compound & space group & case & functional & remark & result \\
\hline
CuC3NH4Se (2L) & - & - & ML-r²SCAN+rVV10 & this method failed a lab check & separation energy per unit area 0.255 J/m2 \\
1L-α-In2Se3 (tetrahedral In down) contacted by Pd(111) & - & - & ML-r²SCAN+rVV10 & - & unrelaxed work of separation W_sep 1.19 J/m2 \\
La-Pd-Sn compound La4Pd3Sn & #25 & - & ML-r2SCAN meta-GGA & - & shear modulus G 17.2 GPa \\
AlSb/In0.0625Al0.9375As0.0625Sb0.9375 heterojunction on a (001) InAs substrate & - & - & ML-HSE06 + spin-orbit coupling & this method failed a lab check & hole barrier from the first layer into the second layer -0.01 eV \\
amorphous Al53Ta17Mg17Se13 oxide & - & - & ML-r2SCAN meta-GGA & a learned potential made the glass & formation energy -2.90 eV per atom \\
amorphous (La2O3)0.504(Ta2O5)0.176(HfO2)0.319 & - & - & ML-r²SCAN+rVV10 & a learned potential made the glass & elastic modulus 92 GPa \\
SrCs2P2O7 & #15 & - & ML-HSE06 hybrid DFT & - & high-frequency relative permittivity 2.51 \\
Na(110) on AlF3(01−12) (rhombohedral trifluoride structure) & - & - & ML-r²SCAN+rVV10 with HSE06 band edges & - & electron barrier height 1.70 eV \\
ordered YGe0.25Si0.75 & #25 & - & ML-r2SCAN meta-GGA & - & plasma energy 3.60 eV \\
holmium zirconium carbide (Ho2Zr2C3) & #12 & neutral Vac_C, in the carbon-rich limit & ML-r2SCAN meta-GGA & - & E_form 1.84 eV \\
P63/mmc TaS2(0001) on P42/mnm ZnF2(110), fit 3 & - & - & ML-r²SCAN+rVV10 with HSE06 band edges & this method failed a lab check & electron barrier height 1.97 eV \\
hafnium carbodiimide (Hf(CN2)2) & #70 & Ni_Hf, at the allowed chemical potentials that minimize its formation energy & ML-r²SCAN with HSE06 band edges & further charges may be stable & formation energy with the Fermi level at midgap 3.58 eV \\